A fitted model's guesses for materials that may not exist (not calculations)

formula, functional, remark, formation energy [eV/atom]
amorphous B62As38 oxynitride with 20% N, ML-r2SCAN+rVV10, a learned potential made the glass, -1.81